Estimated by a model fitted to DFT

[ML-r²SCAN+rVV10] P42/nmc Nb4O5(100) on P6/mmm NbB2(0001): work of separation = 3.8 J/m²
[ML-r²SCAN+rVV10] P6/mmm CoSn(10-10) on R-3 MgTiO3(0001) (remark: this method failed a lab check: work of separation): work of separation = 1.1 J/m²
[ML-r²SCAN+rVV10] Cmmm BiTi8O7(010) on an I4/mmm Pt2Si(100) substrate: work of separation = 2.6 J/m²
[ML-r²SCAN+rVV10] F-43m BeTe(100) on a P-42m AgIn5Se8(001) substrate: work of separation = 1 J/m²
[ML-r²SCAN+rVV10] Fm-3m Ir2P(100) on a P63/mmc Ru(0001) substrate: work of separation = 5.5 J/m²
[ML-r²SCAN+rVV10] Fddd TiSi2(111) on a Pnma GaO2H(100) substrate (remark: this method failed a lab check: work of separation): work of separation = 0.5 J/m²
[ML-r²SCAN+rVV10] P63/mmc Ti2GaN(0001) on a Pm-3m KMgF3(110) substrate (remark: this method failed a lab check: work of separation): work of separation = 1 J/m²
[ML-r²SCAN+rVV10] P-3m1 TiSe2(0001) on a Fm-3m SrO(100) substrate (remark: this method failed a lab check: work of separation): work of separation = 0.5 J/m²